Approximate values from a learned model for possibly hypothetical materials (not first-principles results):

compound  theory  remark  Vth change [V]
amorphous SiO2/HfO2 with an oxide layer of 50% Bi and 50% Pa  ML-DFT (r2SCAN)  a learned potential made the glass; this method failed a lab check; the HfO2 is largely crystalline  -0.413
amorphous SiO2/HfO2 with an oxide layer of 50% Sc and 50% Ta  ML-DFT (r2SCAN)  a learned potential made the glass; this method failed a lab check; the HfO2 is largely crystalline  -0.094
amorphous SiO2/HfO2 gate stack with 75% Dy–25% Sn oxide dipole layer  ML-DFT (r2SCAN)  a learned potential made the glass; this method failed a lab check; the HfO2 is largely crystalline  -0.311
amorphous SiO2/HfO2 gate stack with 75% Ac–25% C oxide dipole layer  ML-DFT (r2SCAN)  a learned potential made the glass; this method failed a lab check; the HfO2 is largely crystalline  -0.616
a-SiO2/a-HfO2 interface with CsO_x interlayer  ML-DFT (r2SCAN)  a learned potential made the glass; this method failed a lab check; the HfO2 is largely crystalline  -2.185
amorphous SiO2/HfO2 with an oxide layer of 50% Al and 50% P  ML-DFT (r2SCAN)  a learned potential made the glass; this method failed a lab check; the HfO2 is largely crystalline  -0.103
amorphous SiO2/HfO2 gate stack with 50% Mg–50% Tc oxide dipole layer  ML-DFT (r2SCAN)  a learned potential made the glass; this method failed a lab check; the HfO2 is largely crystalline  -0.295
amorphous SiO2/HfO2 with an oxide layer of 75% Dy and 25% Pr  ML-DFT (r2SCAN)  a learned potential made the glass; this method failed a lab check; the HfO2 is largely crystalline  -0.449
a-SiO2/a-HfO2 interface with AlO_x interlayer  ML-DFT (r2SCAN)  a learned potential made the glass; this method failed a lab check; the HfO2 is largely crystalline  0.200
amorphous SiO2/HfO2 gate stack with 50% Ti–50% Zr oxide dipole layer  ML-DFT (r2SCAN)  a learned potential made the glass; this method failed a lab check; the HfO2 is largely crystalline  -0.059
amorphous SiO2/HfO2 gate stack with 75% Li–25% Cs oxide dipole layer  ML-DFT (r2SCAN)  a learned potential made the glass; this method failed a lab check; the HfO2 is largely crystalline  -1.398
amorphous SiO2/HfO2 gate stack with 50% Ag–50% Al oxide dipole layer  ML-DFT (r2SCAN)  a learned potential made the glass; this method failed a lab check; the HfO2 is largely crystalline  -0.634
amorphous SiO2/HfO2 gate stack with 75% Lu–25% B oxide dipole layer  ML-DFT (r2SCAN)  a learned potential made the glass; this method failed a lab check; the HfO2 is largely crystalline  -0.204
amorphous SiO2/HfO2 with an oxide layer of 75% Ca and 25% Tm  ML-DFT (r2SCAN)  a learned potential made the glass; this method failed a lab check; the HfO2 is largely crystalline  -0.739
amorphous SiO2/HfO2 gate stack with 75% Tc–25% P oxide dipole layer  ML-DFT (r2SCAN)  a learned potential made the glass; this method failed a lab check; the HfO2 is largely crystalline  -0.252
amorphous SiO2/HfO2 gate stack with 75% Sn–25% Dy oxide dipole layer  ML-DFT (r2SCAN)  a learned potential made the glass; this method failed a lab check; the HfO2 is largely crystalline  -0.101
amorphous SiO2/HfO2 with an oxide layer of 75% Ce and 25% P  ML-DFT (r2SCAN)  a learned potential made the glass; this method failed a lab check; the HfO2 is largely crystalline  -0.562
amorphous SiO2/HfO2 gate stack with 75% Sr–25% Gd oxide dipole layer  ML-DFT (r2SCAN)  a learned potential made the glass; this method failed a lab check; the HfO2 is largely crystalline  -1.007
amorphous SiO2/HfO2 gate stack with 75% Ti–25% Po oxide dipole layer  ML-DFT (r2SCAN)  a learned potential made the glass; this method failed a lab check; the HfO2 is largely crystalline  -0.568
amorphous SiO2/HfO2 gate stack with 75% Tb–25% Pa oxide dipole layer  ML-DFT (r2SCAN)  a learned potential made the glass; this method failed a lab check; the HfO2 is largely crystalline  -0.275
amorphous SiO2/HfO2 with an oxide layer of 75% B and 25% Mo  ML-DFT (r2SCAN)  a learned potential made the glass; this method failed a lab check; the HfO2 is largely crystalline  -0.197
amorphous SiO2/HfO2 stack with an oxide layer whose cations are 50% boron and 50% samarium at a combined areal density of 3.6×10¹⁴ cm⁻²  ML-DFT (r2SCAN)  a learned potential made the glass; this method failed a lab check; the HfO2 is largely crystalline  -0.336
amorphous SiO2/HfO2 gate stack with 75% Na–25% La oxide dipole layer  ML-DFT (r2SCAN)  a learned potential made the glass; this method failed a lab check; the HfO2 is largely crystalline  -1.415
amorphous SiO2/HfO2 gate stack with 50% Dy–50% Ho oxide dipole layer  ML-DFT (r2SCAN)  a learned potential made the glass; this method failed a lab check; the HfO2 is largely crystalline  -0.361
amorphous SiO2/HfO2 gate stack with 75% Ba–25% Na oxide dipole layer  ML-DFT (r2SCAN)  a learned potential made the glass; this method failed a lab check; the HfO2 is largely crystalline  -1.452
amorphous SiO2/HfO2 gate stack with 50% Ba–50% W oxide dipole layer  ML-DFT (r2SCAN)  a learned potential made the glass; this method failed a lab check; the HfO2 is largely crystalline  -0.815
amorphous SiO2/HfO2 gate stack with 50% Po–50% Bi oxide dipole layer  ML-DFT (r2SCAN)  a learned potential made the glass; this method failed a lab check; the HfO2 is largely crystalline  -0.819
amorphous SiO2/HfO2 gate stack with 10.9×10¹⁴ cations/cm² in its TaO_x dipole layer  ML-DFT (r2SCAN)  a learned potential made the glass; this method failed a lab check; the HfO2 is largely crystalline  -0.220
amorphous SiO2/HfO2 gate stack with 75% Pr–25% Sm oxide dipole layer  ML-DFT (r2SCAN)  a learned potential made the glass; this method failed a lab check; the HfO2 is largely crystalline  -0.589
amorphous SiO2/HfO2 gate stack with 50% Be–50% Bi oxide dipole layer  ML-DFT (r2SCAN)  a learned potential made the glass; this method failed a lab check; the HfO2 is largely crystalline  -0.409
a-SiO2/a-HfO2 interface with RaO_x interlayer  ML-DFT (r2SCAN)  a learned potential made the glass; this method failed a lab check; the HfO2 is largely crystalline  -1.120
amorphous SiO2/HfO2 gate stack with 75% Ta–25% Po oxide dipole layer  ML-DFT (r2SCAN)  a learned potential made the glass; this method failed a lab check; the HfO2 is largely crystalline  -0.675